Surrogate-model predictions for known or invented materials (not calculations)

| Formula | Symmetry | Method | Index of refraction along c at a wavelength of 589 nm |
|---|---|---|---|
| Cd21 La1 P24 Y7 Zn3 | P63/mmc | ML-r2SCAN shifted to the HSE06 gap | 4.1 |
| P2 S6 Zr1 | Fdd2 | ML-r2SCAN+rVV10 shifted to the HSE06 gap | 2.5 |